Rough figures, taken from calculations and perturbed at random

Crystal, Space group, Case, Theory, Result
ferroelectric orthorhombic HfO2, -, V_O–V_O, approximate HSE06, binding energy for Fermi level at the host's own trapped hole's level (> 0 is attractive) -0.01 eV
4H-SiC, "P6_3mc, no. 186", Al_Si–Cl_C, approximate HSE06, binding energy for (Al_Si–Cl_C)^{2+} formed from Al_Si^{-} + Cl_C^{3+} (> 0 is attractive) 1.78 eV